Estimates for ideal, clean interfaces

[ML-estimated r2SCAN+rVV10] cubic Fe(110)/rhombohedral Ca2AsI(10-14) interface (remark: this method failed a lab check: work of separation): work of separation W_sep = 1.5 J m-2
[ML-estimated r2SCAN+rVV10] cubic LaPd3(100)/cubic InTe(110) interface: work of separation W_sep = 2.2 J m-2
[ML-estimated r2SCAN+rVV10] Y(0001) in contact with calcium hexaboride-structured LaB6(111) (remark: this method has passed no lab check, and failed one on pairs that react): work of separation W_sep = 2.3 J m-2
[ML-estimated r2SCAN+rVV10] TiO2(101) [P42/mnm]/tetragonal CoF2(100) interface: work of separation W_sep = 1.7 J m-2